Estimates, from a fitted model

ML-estimated band gap [electron volts]
CsGaO2: 4.9
Cd0.52In0.48Sb0.8Te0.2: 0.38
SmLa8Te13Cl: 0.9
AsCl6H3O22Tc6: 2.1
CaCr2SeO8: 2.2
AlSb0.5As0.5: 1.7
ErGaO3 (erbium gallium oxide): 4.9
Ba2As1.37Bi0.63Se5: 1.2